According to ML-r2SCAN, a (100)-oriented Ag2In2Ge3Te3S6 surface [Cmc2_1] has a valence band maximum below the vacuum level of 5.46 eV.
At the ML-r2SCAN level, a (01-12)-oriented NbLiN2 surface [R-3m] shows a valence band maximum below the vacuum level of 5.24 eV.
According to ML-r2SCAN+rVV10, a (102)-oriented ordered Hg0.625Zn0.375S surface [I-4m2] has a valence band maximum below the vacuum level of 5.96 eV.
According to ML-r2SCAN+rVV10, a (101)-oriented GaSrAgTe3 surface [C222_1] has a valence band maximum below the vacuum level of 5.17 eV.
At the ML-r2SCAN+rVV10 level, a (31-3)-oriented Ac3Sr2BaP17 surface [Cm] shows a valence band maximum below the vacuum level of 4.19 eV.
According to ML-r2SCAN+rVV10, a (010)-oriented GaCdAgS3 surface [Cm] has a valence band maximum below the vacuum level of 6.03 eV.
According to ML-r2SCAN+rVV10, a (100)-oriented HgLiPS4 surface [I-4] has a valence band maximum below the vacuum level of 6.41 eV.
According to ML-r2SCAN, a (110)-oriented HfZnN2 surface [I-42d] has a valence band maximum below the vacuum level of 4.42 eV.
According to ML-r2SCAN, a (100)-oriented Al3Ra3N5 surface [C2/c] has a valence band maximum below the vacuum level of 1.53 eV.
At the ML-r2SCAN level, a (110)-oriented In2MgF4 surface [C2/c] shows a valence band maximum below the vacuum level of 4.88 eV.
At the ML-r2SCAN level, the (11-1) surface of K2Rb2GaSnIO11 [P21/c] shows a valence band maximum below the vacuum level of 4.23 eV.
According to ML-r2SCAN+rVV10, a (10-11)-oriented Mg2CdSb2 surface [P-3m1] has a valence band maximum below the vacuum level of 4.21 eV.